Predictions of a model fitted to DFT for real and hypothetical materials (not calculations)

Crystal & Symmetry & Theory & Result \\
\hline
RbTiIr & P4/nmm & ML-r²SCAN & plasma frequency 2.4 eV \\
tetragonal Li3TiN2 & I-42d & ML-r²SCAN & plasma energy in r2SCAN 2.0 eV \\
cubic ScZrNiPt & F-43m & ML-r²SCAN & plasma frequency 5.3 eV \\
BaCa2GaAsPt6 & P-31m & ML-r²SCAN & plasma energy in r2SCAN 3.2 eV \\
orthorhombic ScZrZnIn & Pmmm & ML-r²SCAN & plasma frequency 3.6 eV \\
HfPdBi & F-43m & ML-r2SCAN, from the Fermi surface & mean plasma frequency 4.2 eV \\
monoclinic LaY2Fe4O4 & C2 & ML-r²SCAN & plasma frequency 1.5 eV \\
V2NiPt3 & Pmm2 & ML-r²SCAN & plasma frequency 3.8 eV \\
rhombohedral HfZr3Ru4 & R-3m & ML-r²SCAN & plasma frequency 4.5 eV \\
monoclinic Cu5Sn20Pd6Au4 & Cm & ML-r²SCAN & plasma frequency 4.6 eV \\
Mg5LaZn6 & Cmmm & ML-r²SCAN & plasma frequency 5.0 eV \\
monoclinic Y3InGa3 & C2/m & ML-r²SCAN & plasma frequency 2.3 eV \\